{"formula": "cerium rhodium boride Ce2Rh2B", "sg": "Cmmm", "xc": "ML-r2SCAN", "cohesion energy [eV atom⁻¹]": 5.68}
{"formula": "ordered Mg0.8Cd0.2Si2O5", "sg": "P2/c", "xc": "ML-r2SCAN", "cohesion energy [eV atom⁻¹]": 6.10}
{"formula": "Ti4Sc5", "sg": "P-3", "xc": "ML-r2SCAN", "cohesion energy [eV atom⁻¹]": 4.27}
{"formula": "Pb2B5O9I", "sg": "Pnn2", "xc": "ML-r2SCAN", "cohesion energy [eV atom⁻¹]": 6.02}
{"formula": "Zr8ScNbIr3Rh3", "sg": "Cmce", "xc": "ML-r2SCAN", "cohesion energy [eV atom⁻¹]": 6.57}
{"formula": "plutonium lanthanum mercury telluride PuLaHgTe3", "sg": "Pnma", "xc": "ML-r2SCAN+rVV10", "cohesion energy [eV atom⁻¹]": 3.99}
{"formula": "americium niobium oxide AmNb4O8", "sg": "C2/c", "xc": "ML-r2SCAN", "cohesion energy [eV atom⁻¹]": 6.71}
{"formula": "SrCaAu6", "sg": "Pm-3", "xc": "ML-r2SCAN", "cohesion energy [eV atom⁻¹]": 3.61}
{"formula": "NaZr3Mn3Te2S6", "sg": "C2/m", "xc": "ML-r2SCAN", "cohesion energy [eV atom⁻¹]": 4.71}
{"formula": "HfCuSn", "sg": "P-6m2", "xc": "ML-r2SCAN", "cohesion energy [eV atom⁻¹]": 4.71}
{"formula": "WTeSe", "sg": "P2_1/m", "xc": "ML-r2SCAN+rVV10", "cohesion energy [eV atom⁻¹]": 4.88}
{"formula": "magnesium aluminum zirconium nitride MgAl2ZrN4", "sg": "Pc", "xc": "ML-r2SCAN", "cohesion energy [eV atom⁻¹]": 5.72}
{"formula": "Rh5Zn", "sg": "P4/mmm", "xc": "ML-r2SCAN", "cohesion energy [eV atom⁻¹]": 4.86}
{"formula": "Ca-Rh-Y compound Ca5RhY4", "sg": "P4/mmm", "xc": "ML-r2SCAN", "cohesion energy [eV atom⁻¹]": 3.31}
{"formula": "rubidium scandium protactinium telluride Rb2ScPaTe4", "sg": "P2/m", "xc": "ML-r2SCAN+rVV10", "cohesion energy [eV atom⁻¹]": 4.13}
{"formula": "lanthanum cerium nitride La6Ce3N10", "sg": "Cm", "xc": "ML-r2SCAN", "cohesion energy [eV atom⁻¹]": 5.96}